Estimates, from a fitted model

# ML-estimated fundamental gap [eV]; ML-estimated point of fusion [K]; ML-estimated coefficient of thermal expansion [10⁻⁶/K]
Ti2Pr2O7: 3.42, 1980, 10.6
BaMnPd2Se5O18: 2.01, 823, 15.4
Eu2InAsS5: 1.82, 1227, 13.5
Cd0.13Hg0.87Te: 0.14, 915, 5.3
Tl3As0.9Sb0.1Se3: 1.33, 579, 23.8
Si3.7Ge0.3P4Ru: 1.82, 1538, 6.4
H2C3Cl: 3.47, 430, 34.5
As2CsSbSe6: 1.46, 740, 21.7
P4/nmm Fe0.87Co0.13S: 0.68, 1306, 17.1
Cs2AgBi0.31Sb0.69Br6: 2.14, 806, 25.9
Ga4PbS6.3Se0.7: 2.86, 1244, 9.2
SrPrKS3: 3.55, 1738, 15.9
R3c AsCo(YO3)2: 2.62, 1671, 9.8
SrAs2: 0.90, 1307, 14.9
P2_1/m Tl0.03CuAu0.97Se4: 0.56, 867, 13.9
P63/mmc F2: 6.33, 76.5, 43.2